Read every value below as a machine-learned estimate of what the stated method would give, not as a calculation or measurement. Some random noise has been added.

The ML-HSE06 number for the neutral-pair binding energy (positive when the pair is more stable than its separate neutral parts) of a defect pair in SiGe (F-43m) with Re occupying one Ge site next to substitutional Ta on the Si site is 2.19 eV.
Based on ML-HSE06, the defect-pair binding energy for an extra Fe atom between lattice sites as a nearest neighbour of Sb on the Si sublattice in SiGe (F-43m) (remark: all defects neutral) is estimated at 0.2 eV.
The defect-pair binding energy that ML-HSE06 assigns to monolayer MoSe2 containing the B adatom and vanadium occupying one Mo site as nearest neighbours (remark: all defects neutral) is about 1.64 eV.
At the ML-r2SCAN+rVV10 level, the relaxed separation work (lower of the values for leaving the impurity on the film or on the substrate) for MoO2(100) (tugarinovite structure) coated with Sn(100), with 0.42 ML of F at the boundary (remark: this method has passed no lab check, and failed one on pairs that react) is 0.55 J/m².
